Machine-learning estimates, not calculations

{"formula": "ferroelectric orthorhombic HfO2", "case": "Nb–Si defect pair (Nb_Hf–Si_Hf)", "xc": "surrogate HSE06 hybrid DFT", "E_bind for (Nb_Hf–Si_Hf)[2-] formed from Nb_Hf[-] + Si_Hf[-] (energy cost of separating the pair) [eV]": 0.05}